Machine-learning estimates, not calculations

{"compound": "cubic AgCl(100) on top of trigonal BaSb₂O₆(10-12)", "method": "surrogate r2SCAN+rVV10", "interfacial work of separation [J/m^2]": 0.7}
{"compound": "hexagonal ZrNi₃(0001) on top of tetragonal WSi₂(110)", "method": "surrogate r2SCAN+rVV10", "interfacial work of separation [J/m^2]": 4.4}
{"compound": "P63/mmc Mg(10-11) on P63/mmc SrCuAs(10-10)", "method": "surrogate r2SCAN+rVV10", "remark": "this method failed a lab check: work of separation", "interfacial work of separation [J/m^2]": 1.08}
{"compound": "tetragonal NbP(001) on top of tetragonal SnO₂(100)", "method": "surrogate r2SCAN+rVV10", "remark": "this method failed a lab check: work of separation", "interfacial work of separation [J/m^2]": 3.61}